Output of a DFT surrogate for materials that may not exist (not simulated directly).

GaVO4 (space group Pnc2) | ML-r2SCAN shifted to the HSE06 gap | static index of refraction (electronic only) 2.38
SnSb₂Se₅ (space group P1, triclinic) | ML-r2SCAN+rVV10 shifted to the HSE06 gap | static index of refraction (electronic only) 2.91
Ca₂Pt₃O₈ (space group C2/m, monoclinic) | ML-r2SCAN shifted to the HSE06 gap | static index of refraction (electronic only) 2.24
Na₂HgPb₂SF₆ (space group C2/m, monoclinic) | ML-r2SCAN+rVV10 shifted to the HSE06 gap | static index of refraction (electronic only) 2.01
NaAuI4 (space group P21/c) | ML-r2SCAN+rVV10 shifted to the HSE06 gap | static index of refraction (electronic only) 2.75
Mg₃MoN₄ (space group Pmn2₁, orthorhombic) | ML-r2SCAN shifted to the HSE06 gap | static index of refraction (electronic only) 2.26
CuPd4O5 (space group C2/c) | ML-r2SCAN+U shifted to the HSE06 gap | static index of refraction (electronic only) 2.87
Cs₃(B₁₂H₁₂)I (space group R-3m, rhombohedral) | ML-r2SCAN shifted to the HSE06 gap | static index of refraction (electronic only) 1.77